(1 1 1) Sn2Bi4Sb3As3S20 surface (Fmm2, orthorhombic); ML-r²SCAN+rVV10; ionization potential: 5.5 eV
Ti4GaSi7 (I-4m2, tetragonal), titanium vacancy (V_Ti) diffusion, path: the easiest; ML-r²SCAN on a learned potential's paths; migration barrier: 2.7 eV
Li2GeO3 (C2/c, monoclinic); ML-r2SCAN; electronic permittivity by r2SCAN: 3.3
I41/amd Sn(100) on P63/mmc Ti2AlN(0001); ML-r²SCAN+rVV10 (remark: this method failed a lab check); work of separation: 3.4 J/m²
Na2PtS3 (C2/m); ML-r²SCAN+rVV10; mean lattice thermal conductivity with one isotope of each element at 300 K by the Boltzmann equation in r2SCAN: 5 W/(m K)
amorphous S35Te38Ti27; ML-r2SCAN (remark: a learned potential made the glass); static dielectric constant: 26
NiBr3 (R-3, rhombohedral); ML-r²SCAN+U; bulk modulus: 18 GPa
film of cubic Na (110) on orthorhombic GdScO3 (100); ML-r²SCAN+rVV10 (remark: this method failed a lab check); work of separation: 0.7 J/m²
W(Sn) alloy at 700 K; ML-r2SCAN; free energy of segregation to grain boundaries: -1.5 eV
amorphous SiO2/HfO2 interface modified by a layer of bismuth oxide; ML-r2SCAN (remark: a learned potential made the glass; this method failed a lab check; the HfO2 is largely crystalline); threshold shift: -0.72 V
C5H5O4Br (P-1, triclinic); ML-r²SCAN+rVV10; hole mass: 5 m_e
Zr2Si on a BP (110) substrate; ML-r2SCAN; interface energy: 1.0 J/m²